Machine-learning estimates, not calculations

formula & theory & remark & result \\
\hline
Pnnm CaCl2(010) on Fm-3m CaSe(100) & ML-estimated r2SCAN+rVV10 & - & interface separation energy 0.6 J/m^2 \\
Pb(111)/LiRhO2(10-14) junction & ML-estimated r2SCAN+rVV10 & this method failed a lab check: work of separation & interface separation energy 1.4 J/m^2 \\
CaSO4(001)/NdPO4(001) junction & ML-estimated r2SCAN+rVV10 & - & interface separation energy 0.8 J/m^2 \\
Fm-3m Pd(100) on P42/mnm MgF2(101) & ML-estimated r2SCAN+rVV10 & this method failed a lab check: work of separation & interface separation energy 0.6 J/m^2 \\
Al(111)/Sc-terminated ScB2(0001) (aluminium diboride type) & ML-estimated r2SCAN+rVV10 & this method has passed no lab check, and failed one on pairs that react & work of interfacial separation per unit area 2.8 J/m^2 \\
Pm-3m YMg(100) on Pm-3m PrMg(110) & ML-estimated r2SCAN+rVV10 & - & interface separation energy 1.7 J/m^2 \\
P6/mmm HfB2(10-11) on Fm-3m DyH2(111) & ML-estimated r2SCAN+rVV10 & - & interface separation energy 2.3 J/m^2 \\
PtSn2(110)/Ti3AlC2(0001) junction & ML-estimated r2SCAN+rVV10 & - & interface separation energy 3.3 J/m^2 \\
LaRh2(100)/ScPd3(100) junction & ML-estimated r2SCAN+rVV10 & - & interface separation energy 3.4 J/m^2 \\
I-43d Cu15Si4(110) on Fm-3m Na2S(110) & ML-estimated r2SCAN+rVV10 & this method failed a lab check: work of separation & interface separation energy 1.4 J/m^2 \\
Ta2N(0001)/ScB12(111) junction & ML-estimated r2SCAN+rVV10 & - & interface separation energy 8.9 J/m^2 \\
hexagonal Co(0001)/δ-NbN(100) junction & ML-estimated r2SCAN+rVV10 & - & interface separation energy 2.9 J/m^2 \\
I-42d AgInSe2(110) on I-42d AgAlTe2(110) & ML-estimated r2SCAN+rVV10 & - & interface separation energy 0.9 J/m^2 \\
Nb5B6(010)/ZrN(100) junction & ML-estimated r2SCAN+rVV10 & - & interface separation energy 5.5 J/m^2 \\
K(100)/TbZn(100) junction & ML-estimated r2SCAN+rVV10 & - & interface separation energy 0.8 J/m^2 \\
MgAu(110)/Si3Ge(112) [diamond structure (110)] junction & ML-estimated r2SCAN+rVV10 & this method failed a lab check: work of separation & interface separation energy 2 J/m^2 \\
Ti3AlC(110)/bcc W(110) junction & ML-estimated r2SCAN+rVV10 & - & interface separation energy 4.6 J/m^2 \\
BiInO3(100)/Ca3WO6(10-1) junction & ML-estimated r2SCAN+rVV10 & - & interface separation energy 2.1 J/m^2 \\
ScSi(010)/Ti2GaN(10-10) junction & ML-estimated r2SCAN+rVV10 & - & interface separation energy 1.3 J/m^2 \\
CuPd(110)/Ga-terminated Ti2GaC(0001) (211 MAX type) & ML-estimated r2SCAN+rVV10 & this method has passed no lab check, and failed one on pairs that react & work of interfacial separation per unit area 3.6 J/m^2 \\
TaB2(10-12)/K2O(110) junction & ML-estimated r2SCAN+rVV10 & this method failed a lab check: work of separation & interface separation energy 2.1 J/m^2 \\
BaO2(110)/HgCdO2(100) junction & ML-estimated r2SCAN+rVV10 & - & interface separation energy 0.6 J/m^2 \\
HoTe(100)/TiB(101) junction & ML-estimated r2SCAN+rVV10 & - & interface separation energy 2.1 J/m^2 \\
CaO2H2(0001)/Te(10-10) junction & ML-estimated r2SCAN+rVV10 & - & interface separation energy 0.3 J/m^2 \\
TiAlN2(110) [rock salt (100)]/LaMg(100) junction & ML-estimated r2SCAN+rVV10 & - & interface separation energy 1.4 J/m^2 \\
cubic TaN(100)/MnGa(001) junction & ML-estimated r2SCAN+rVV10 & - & interface separation energy 3 J/m^2 \\
ZrN(100)/FeNi(001) junction & ML-estimated r2SCAN+rVV10 & - & interface separation energy 2.7 J/m^2 \\
P-3m1 CaI2(0001) on F-43m InSb(111)A & ML-estimated r2SCAN+rVV10 & - & interface separation energy 0.2 J/m^2 \\
Nb(110)/Ti3B4(001) junction & ML-estimated r2SCAN+rVV10 & - & interface separation energy 3.4 J/m^2 \\
TiRe(111)/HoMg(100) junction & ML-estimated r2SCAN+rVV10 & - & interface separation energy 3.6 J/m^2 \\
P63/mmc Tc(0001) on Fm-3m NiSi2(110) & ML-estimated r2SCAN+rVV10 & - & interface separation energy 4.1 J/m^2 \\
Sc5Ge3(10-11)/Bi2Te3(0001) junction & ML-estimated r2SCAN+rVV10 & this method failed a lab check: work of separation & interface separation energy 1.5 J/m^2 \\